# Approximate values from a learned model for materials that may not exist

Al (aluminum) (#225), isolated Ti solute atom; ML-r2SCAN; heat of solution from its element: -1.2 eV
ScMn2SiC (Cmcm), (001) surface; ML-LDA; surface energy: 2.6 J/m²
La(001) coating on ZrSiO4(100) (zircon structure); ML-r²SCAN+rVV10 with HSE06 band edges; electron barrier: 1.2 eV
TaNb3Te2Se16 (P-31m); ML-HSE06; estimated band gap: 0.1 eV
SiGeO4 (I41md), interstitial Si, in the growth that favours it most; ML-r²SCAN with HSE06 band edges (remark: further charges may be stable); formation energy with Fermi level in mid gap: 4.8 eV
a-Ti-La-Ge-O (cation ratio Ti:La:Ge = 50:41:9); ML-r²SCAN+rVV10 (remark: a learned potential made the glass); density: 5.1 g/cm³
Ba8ZnN2(100) surface (#87); ML-r2SCAN; work function: 2.3 eV
CsMg3ZnP3 (#156); ML-r²SCAN and r²SCAN+rVV10; electronic permittivity: 6.9
β-(Al0.375Ga0.625)2O3/β-Al0.5In0.25Ga1.25O3 heterojunction on β-Al1.25In0.25Ga0.5O3(−201); an ML model of a dielectric-dependent hybrid + SOC (remark: this method failed a lab check); hole barrier from the first layer into the second: -0.3 eV
P63/mmc La(0001) on Fd-3m ZnAl2S4(110); ML-r²SCAN+rVV10 with HSE06 band edges (remark: this method failed a lab check); electron barrier: 0.6 eV
PrSF(001) [P4/nmm]/Sc4Ge3(100) [I-43d] stack; ML-r²SCAN+rVV10 with HSE06 band edges (remark: 4f levels left out); valence offset (film less substrate): -2.5 eV
amorphous Cu88Al12 oxynitride with 32% N; ML-r²SCAN with HSE06's shift (remark: a learned potential made the glass; this method failed a lab check); estimated Tauc gap: 2.7 eV
Li4CrPtO6 (#20); ML-r²SCAN+U; mean electron effective mass: 12 electron masses
amorphous zirconium-germanium-boron (45 at.% Zr, 24 at.% Ge and 31 at.% B); ML-r2SCAN (remark: a learned potential made the glass); density: 6.2 g/cm³
Y2Hf3Ge4 (#92), (Y_Ge + Ge_Y) defect complex, charge: 0; ML-r2SCAN; energy to exchange two nearby atoms: 4.4 eV
amorphous Fe86Bi10C4; ML-r2SCAN (remark: a learned potential made the glass); density: 8.2 g/cm³